Learned estimates of DFT results for possibly hypothetical materials.

[ML-r²SCAN with HSE06's shift] 62.2GeO₂·26.7TiO₂·11.1La₂O₃ glass (remark: a learned potential made the glass; this method failed a lab check): predicted Eg (Tauc) = 4.58 eV
[ML-r²SCAN with HSE06's shift] amorphous Zn49Ga28Si23 oxide (remark: a learned potential made the glass; this method failed a lab check): predicted Eg (Tauc) = 3.40 eV
[ML-r²SCAN with HSE06's shift] amorphous Ba47Y45Si8 oxynitride with 13% N (remark: a learned potential made the glass; this method failed a lab check): predicted Eg (Tauc) = 3.27 eV
[ML-r²SCAN with HSE06's shift] amorphous Si92Al8 oxynitride with 28% N (remark: a learned potential made the glass; this method failed a lab check): predicted Eg (Tauc) = 5.65 eV
[ML-r²SCAN with HSE06's shift] amorphous Al36Si25Ti24Zr15 oxide (remark: a learned potential made the glass; this method failed a lab check): predicted Eg (Tauc) = 4.46 eV
[ML-r²SCAN with HSE06's shift] Ge₁₃As₂₄Se₆₃ glass (remark: a learned potential made the glass; this method failed a lab check): predicted Eg (Tauc) = 1.70 eV
[ML-r²SCAN with HSE06's shift] Ta₂₈Te₅₆Se₁₆ glass (remark: a learned potential made the glass; this method failed a lab check): predicted Eg (Tauc) = 1.29 eV
[ML-r²SCAN with HSE06's shift] amorphous Si53Sr42Mg5 oxide (remark: a learned potential made the glass; this method failed a lab check): predicted Eg (Tauc) = 6.01 eV
[ML-r²SCAN with HSE06's shift] amorphous Hf46Si28Zr26 oxynitride with 10% N (remark: a learned potential made the glass; this method failed a lab check): predicted Eg (Tauc) = 4.49 eV
[ML-r²SCAN with HSE06's shift] amorphous Ta77Hf13Nb10 oxide (remark: a learned potential made the glass; this method failed a lab check): predicted Eg (Tauc) = 4.55 eV
[ML-r²SCAN with HSE06's shift] 35.6Ta₂O₅·36.4TeO₂·15.9P₂O₅·12.1BaO glass (remark: a learned potential made the glass; this method failed a lab check): predicted Eg (Tauc) = 4.26 eV
[ML-r²SCAN with HSE06's shift] amorphous Zr68Te28Ge4 oxide (remark: a learned potential made the glass; this method failed a lab check): predicted Eg (Tauc) = 4.15 eV
[ML-r²SCAN with HSE06's shift] W₄₆As₁₉Sb₈Te₂₇ glass (remark: a learned potential made the glass; this method failed a lab check): predicted Eg (Tauc) = 1.65 eV
[ML-r²SCAN with HSE06's shift] Si₀.₈₈Ba₀.₁₂O₀.₆₁₂N₀.₈₄₅ glass (remark: a learned potential made the glass; this method failed a lab check): predicted Eg (Tauc) = 4.77 eV
[ML-r²SCAN with HSE06's shift] Hf₀.₅₈Y₀.₂₆Mg₀.₁₆O₁.₀₄₁N₀.₄₄₆ glass (remark: a learned potential made the glass; this method failed a lab check): predicted Eg (Tauc) = 3.69 eV
[ML-r²SCAN with HSE06's shift] Hf₀.₆₄Al₀.₃₆O₀.₃₄₅N₀.₉₈₃ glass (remark: a learned potential made the glass; this method failed a lab check): predicted Eg (Tauc) = 3.19 eV
[ML-r²SCAN with HSE06's shift] amorphous Si52Y22Al15Ti11 oxide (remark: a learned potential made the glass; this method failed a lab check): predicted Eg (Tauc) = 4.62 eV
[ML-r²SCAN with HSE06's shift] Ga₄₆Sb₁₁Te₄₃ glass (remark: a learned potential made the glass; this method failed a lab check): predicted Eg (Tauc) = 0.86 eV
[ML-r²SCAN with HSE06's shift] 53.7SiO₂·22Al₂O₃·24.4CaO glass (remark: a learned potential made the glass; this method failed a lab check): predicted Eg (Tauc) = 6.43 eV
[ML-r²SCAN with HSE06's shift] amorphous Si61Y22Ta17 oxide (remark: a learned potential made the glass; this method failed a lab check): predicted Eg (Tauc) = 5.46 eV
[ML-r²SCAN with HSE06's shift] Ge₃₈As₁₆Sb₁₉Se₂₇ glass (remark: a learned potential made the glass; this method failed a lab check): predicted Eg (Tauc) = 0.47 eV
[ML-r²SCAN with HSE06's shift] 68MgO·32HfO₂ glass (remark: a learned potential made the glass; this method failed a lab check): predicted Eg (Tauc) = 5.29 eV
[ML-r²SCAN with HSE06's shift] Ge₃₃As₃₀Se₃₇ glass (remark: a learned potential made the glass; this method failed a lab check): predicted Eg (Tauc) = 0.94 eV
[ML-r²SCAN with HSE06's shift] 25.8Al₂O₃·45.3GeO₂·18.9HfO₂·10.1SiO₂ glass (remark: a learned potential made the glass; this method failed a lab check): predicted Eg (Tauc) = 5.03 eV